compound  space group  functional  result
GeLaNi₂Sb  P4/nmm  ML-DFT-r2SCAN  estimated bandgap energy 0.00 eV
MoPt₂V  Cmmm  ML-DFT-r2SCAN  formation energy per atom -0.46 eV per atom